Machine-learning estimates, not calculations

At the ML-r2SCAN+rVV10 level, the tetragonal HgCdTe2 (100) [zincblende (110)]/monoclinic Pb2O3 (100) interface shows a separation work of 0.42 J m⁻².

At the ML-r2SCAN+rVV10 level, the cubic LaPb3 (111)/hexagonal Tb (0001) interface shows a separation work of 2 J m⁻².

According to ML-r2SCAN+rVV10, Pm-3m ThTe(110) on Fm-3m CoSi2(110) has a separation work of 2.77 J m⁻².

At the ML-r2SCAN+rVV10 level, the hexagonal Zr5Si3 (10-10)/cubic Fe (110) interface shows a separation work of 4.26 J m⁻².

At the ML-r2SCAN+rVV10 level, the hexagonal Hf2S (0001)/trigonal BaMg2As2 (0001) interface (remark: this method failed a lab check: work of separation) shows a separation work of 1.71 J m⁻².

At the ML-r2SCAN+rVV10 level, the tetragonal CoPt (101)/tetragonal Hf2Si (001) interface shows a separation work of 4.53 J m⁻².

According to ML-r2SCAN+rVV10, the tetragonal ZnIn2Se4 (100)/cubic ZnSe (100) interface has a separation work of 0.6 J m⁻².

According to ML-r2SCAN+rVV10, a film of Sr (111) on NaF (001) (remark: this method failed a lab check: a work of adhesion's change between two substrates) has an ideal work of separation (W_sep) of 0.27 J m⁻².

At the ML-r2SCAN+rVV10 level, the hexagonal MoS2 (0001)/cubic BP (111)A interface shows a separation work of 1.04 J m⁻².

According to ML-r2SCAN+rVV10, the hexagonal TiSe (10-10)/orthorhombic CsS (011) interface (remark: this method failed a lab check: work of separation) has a separation work of 0.23 J m⁻².

At the ML-r2SCAN+rVV10 level, the monoclinic Ba3P14 (010)/rhombohedral AgScO2 (01-12) interface shows a separation work of 0.7 J m⁻².

At the ML-r2SCAN+rVV10 level, the cubic SrHg (100)/cubic Pt (110) interface shows a separation work of 3.76 J m⁻².

At the ML-r2SCAN+rVV10 level, R-3m KLaTe2(0001) on Fm-3m Be2C(111) shows a separation work of 0.15 J m⁻².

At the ML-r2SCAN+rVV10 level, the hexagonal Tl (0001)/hexagonal AlN (0001)A interface (remark: this method failed a lab check: work of separation) shows a separation work of 1.49 J m⁻².

At the ML-r2SCAN+rVV10 level, the cubic PrCd (100)/orthorhombic ScSi (001) interface shows a separation work of 1.87 J m⁻².

At the ML-r2SCAN+rVV10 level, Pm-3n Nb3Au(110) on I41/amd Sn(101) shows a separation work of 3.15 J m⁻².